La2MnNi7Ir17 in Cm was studied in ML-r2SCAN meta-GGA, where its electrical resistivity at 300 K equals 74 μΩ cm. Within ML-r2SCAN meta-GGA, AgHg3Ir8 in P4/mmm is found to have an electrical resistivity at 300 K of 21.6 μΩ cm. AgPt in Pmma was studied in ML-PBEsol with spin–orbit coupling, where its electrical resistivity at 300 K equals 6.3 μΩ cm. MnVGa2Os4 in Imma was studied in ML-DFT (PBEsol), where its electrical resistivity at 300 K equals 29.6 μΩ cm.